# Machine-learning estimates for known or invented materials (not first-principles results)

magnesium indium sulfide [C2/m, no. 12]; ML-r²SCAN+rVV10; shear modulus of elasticity 23.7 GPa
In₀.₆₂₅Ga₀.₃₇₅As₀.₆₈₇₅P₀.₃₁₂₅/GaAs₁₋ₓPₓ (x = 0.0625) heterojunction on InP(001); ML-HSE06+SOC (remark: this method failed a lab check); barrier height for electrons going from In₀.₆₂₅Ga₀.₃₇₅As₀.₆₈₇₅P₀.₃₁₂₅ to GaAs₀.₉₃₇₅P₀.₀₆₂₅ 0.16 eV
magnesium germanide [Fm-3m, no. 225], Al on the Mg site, under the most favorable growth conditions for the defect; ML-r²SCAN with HSE06 band edges (remark: further charges may be stable); formation energy ΔE_f with the Fermi level at the center of the bandgap 0.18 eV
Hf₁₂PN₁₅ [P4/mmm, no. 123]; ML-r²SCAN+rVV10; E_form -1.83 eV per atom